A fitted model's guesses for materials that may not exist (not calculations).

formula, symmetry, system, functional, result
tetragonal Ca7Si10N18, P4_2/mnm, at 300 kelvin, ML-r2SCAN, 90% thermal conductivity accumulation frequency 394 cm^-1
tetragonal Cu2TlAs, I-42d, -, ML-r2SCAN+rVV10, reflectance (λ = 650 nm) 56.5 %
tetragonal Zr4FeCu3, P4/mmm, -, ML-r2SCAN, Im ε_inter at ħω = 2 eV 14.2
rhombohedral GeAs3Se6, R3, "neutral Ge vacancy, Ge-rich", ML-r2SCAN, unrelaxed defect formation energy 1.43 eV